CrCu4O4 in #11 by ML-HSE06 -> predicted minimum direct energy gap 1.63 eV
Ni2GaLaCaSrO7 in #14, at 300 K by ML-r2SCAN -> heat-capacity-weighted anharmonic phonon linewidth as a percentage of frequency 4.39
GaMgZr in #189 by ML-r2SCAN -> hyperbolic spectral bandwidth Δ(ħω) 0.000 eV
Ru3Mo2V4 in #164 by ML-r2SCAN -> hyperbolic spectral bandwidth Δ(ħω) 0.000 eV
R-3m KDyS2 (0001)/P63/mmc tungsten diselenide (0001) heterostructure, fit 2 by ML-r2SCAN+rVV10 with HSE06 band edges (remark: 4f levels left out) -> conduction band lineup (KDyS2 measured from WSe2) 2.65 eV
FrLi6TaO6 in R-3m by ML-r2SCAN -> electron effective mass me* along the c direction 1.88 m_e
Ga3CuCa4 in #25 by ML-r2SCAN -> imaginary dielectric function ε2 (interband only) at 0.5 eV 51
Ag4Sb5Te4Se2 in #139 by ML-r2SCAN+rVV10 -> Young modulus 60 GPa
N4RuIn3 in P4/mmm by ML-r2SCAN -> plasmonic figure of merit −ε′/ε″ at 633 nm 0.03
KNa2AcBr6 in R3 by ML-r2SCAN + SOC -> magnitude of the valence-band spin splitting 11.75 meV
CoGa8Cd3Se16 in #111 by ML-r2SCAN -> hole effective mass along c 5.0 m_e
Im-3m sodium (100)/Cmcm strontium pyrotantalate (010) interface by ML-r2SCAN+rVV10 -> interface dipole Δ -0.64 eV
In6Cu4Ba in #187 by ML-r2SCAN -> min. plasma freq. 4.27 eV
Fe3P2O8 in #14 by ML-r2SCAN+U and HSE06 -> real part of the refractive index 1.73
Sc3NF3 in P31c by ML-r2SCAN+rVV10 -> elastic stiffness C12 68 GPa
FeLi2Cl4 in #2 by ML-r2SCAN+U+rVV10 -> me* (DOS) 16.2 m_e
SnP2F4 in #2 by ML-r2SCAN+rVV10 -> Young modulus 20.9 GPa
GaCd2AgS4 in #121, hydrogen interstitial by ML-HSE06 (remark: further charges may be stable) -> acceptor level (0/-1) below Ec 0.05 eV
Np2EuO2 in #139 by ML-r2SCAN+rVV10 -> elastic stiffness C44 37.2 GPa
TaVTi in #129 by ML-r2SCAN -> imaginary dielectric function ε2 (interband only) at 1.25 eV 33.2
B17H17BrN2 in P-1 by ML-r2SCAN + SOC -> α (VB spin splitting) 0.0000 eV Å
Pd2Bi2HfCa in #217 by ML-r2SCAN -> T_vis of a 10 nm film 20.6 %
CoCrMg3H8 in #65 by ML-r2SCAN -> wavelength of the dip in reflectivity 498 nm
Rh2Pd7Ga5 in #8 by ML-r2SCAN -> magnetic moment per atom 0.000 μB/atom
UMgB2O7 in #57 by ML-r2SCAN -> lattice vibrational free energy at 298 K 70 meV/atom
MnTh6CeSi10 in #166 by ML-r2SCAN -> electronic density of states at the Fermi level N(EF) 0.519 per eV per atom
RhAu5Zn4 in P4/mmm by ML-r2SCAN -> plasmonic figure of merit −ε′/ε″ at 633 nm 1.13
InZn6Ag in #160 by ML-r2SCAN -> DOS at the Fermi level (SOC included) 0.289 per eV per atom
Ga3InTi2SrSb in #11 by ML-r2SCAN -> R(550 nm) 50.3 %
Sr2LaCu2GaO7 in Ima2 by ML-r2SCAN and HSE06 -> max. thickness-mode k² 0.94 %
Cd3CuO4 in #215 by ML-r2SCAN -> lattice vibrational free energy at 100 K 44.6 meV/atom
Ga2Ni3Sc2 in #166 by ML-r2SCAN -> min. plasma freq. 2.85 eV